crystal & symmetry & system & method & E$_{vac}$ − E$_{F}$ [eV] \\
\hline
CeMnGe$_{2}$(001) surface & #63 & - & ML-DFT-r2SCAN & 3.79 \\
Sc$_{4}$Be$_{3}$Ge$_{3}$C$_{3}$N(0001) surface & #166 & - & ML-r2SCAN+rVV10 & 5.06 \\
CuGe(10$\bar{1}$1) surface & #194 & - & ML-DFT-r2SCAN & 4.59 \\
Ti3In2N2 & R-3m & (0001) surface & ML-r2SCAN+rVV10 & 4.18 \\
Ga$_{16}$Cu$_{11}$P$_{16}$S$_{8}$(0001) surface & #164 & - & ML-DFT-r2SCAN & 5.50 \\
Ti$_{6}$Ir$_{5}$(10$\bar{1}$2) surface & #193 & - & ML-DFT-r2SCAN & 3.92 \\
Ta$_{2}$WO$_{7}$(102) surface & #14 & - & ML-r2SCAN+rVV10 & 4.55 \\
Sr$_{2}$Mg$_{6}$Ge$_{3}$(10$\bar{1}$1) surface & #189 & - & ML-DFT-r2SCAN & 3.04 \\